Compound; Theory; Remark; ΔE_f [eV atom⁻¹]
Ge0.08Te0.12Se0.73S0.07 glass; ML-r2SCAN+D3; a learned potential made the glass; 0.02
Ge0.08Si0.16Sb0.37Te0.39 glass; ML-r2SCAN+D3; a learned potential made the glass; 0.07
SiYSrOxNy glass (Si:Y:Sr = 51:34:15, O:N = 73:27); ML-r²SCAN; a learned potential made the glass; -2.77
amorphous Si47Sr41Ta12 oxynitride with 11% N; ML-r²SCAN; a learned potential made the glass; -2.91
Si0.1Sb0.13Se0.3S0.47 glass; ML-r2SCAN+D3; a learned potential made the glass; -0.19
SiAlOxNy glass (Si:Al = 65:35, O:N = 63:37); ML-r²SCAN; a learned potential made the glass; -2.20
Ge0.16Si0.05S0.79 glass; ML-r2SCAN+D3; a learned potential made the glass; -0.19
amorphous Si56Al35Ti9 oxide; ML-r²SCAN; a learned potential made the glass; -2.99
SiAlYOxNy glass (Si:Al:Y = 65:29:6, O:N = 82:18); ML-r²SCAN; a learned potential made the glass; -2.62
LaSiYOxNy glass (La:Si:Y = 48:40:12, O:N = 65:35); ML-r²SCAN; a learned potential made the glass; -2.71
Ge0.26Si0.11Te0.15S0.48 glass; ML-r2SCAN+D3; a learned potential made the glass; -0.30
amorphous Si42Al35Sc23 oxide; ML-r²SCAN; a learned potential made the glass; -3.15